Learned estimates of DFT results for known or invented materials:

ML-r²SCAN+rVV10 run on orthorhombic Li4La2Se5 (Pnma) finished: electron mass (along c) = 1.4 m_e
ML-r²SCAN+rVV10 run on FrTi2Ag7Se8 (I-42m) finished: electron mass (along c) = 1.8 m_e
ML-r²SCAN+rVV10 run on trigonal Ba6P3I2Cl (P-3m1) finished: electron mass (along c) = 0.5 m_e
ML-r2SCAN meta-GGA run on tetragonal strontium borohydride (Sr(BH4)2) (P42/m) finished: electron mass (along c) = 1.0 m_e
ML-r2SCAN meta-GGA run on monoclinic Rb2NbF8 (Cm) finished: electron mass (along c) = 21 m_e
ML-r2SCAN meta-GGA run on rhombohedral Mg2NF (R3m) finished: electron mass (along c) = 0.3 m_e
ML-r2SCAN meta-GGA run on orthorhombic Mg2TcMoN4 (Pmn21) finished: electron mass (along c) = 2.3 m_e
ML-r2SCAN meta-GGA run on Na3Y(CO3)3 (Ama2) finished: electron mass (along c) = 0.8 m_e